According to ML-r²SCAN with HSE06 band edges, a TiNi2Ga/β-Ga2O3(-201) Schottky contact (remark: this method failed a lab check) has an n-type barrier height of -0.13 eV. At the ML-r²SCAN with HSE06 band edges level, a Zr2Ga/Ge(110) Schottky contact (remark: this method failed a lab check) shows an n-type barrier height of 0.51 eV. At the ML-r²SCAN with HSE06 band edges level, TaB on AlN(0001) (remark: this method failed a lab check) shows an n-type barrier height of 2.75 eV. At the ML-r²SCAN with HSE06 band edges level, a HfMo2/ZnO(10-10) Schottky contact (remark: this method failed a lab check) shows an n-type barrier height of -0.16 eV.